MgMn5GaCo2O12 (space group Immm) was studied in ML-r2SCAN+U, where its predicted energy band gap equals 0.47 eV.